Values estimated by a neural network for possibly hypothetical materials (not first-principles results):

| Formula | Symmetry | Theory | Remark | Maximum zone-center phonon frequency (no LO-TO splitting) [cm-1] |
|---|---|---|---|---|
| Mg4PoSe2S | P-4m2, #115 | ML-r2SCAN+rVV10 | without LO-TO splitting | 342 |
| Ni2Pa | Fd-3m, #227 | ML-r2SCAN meta-GGA | without LO-TO splitting | 251 |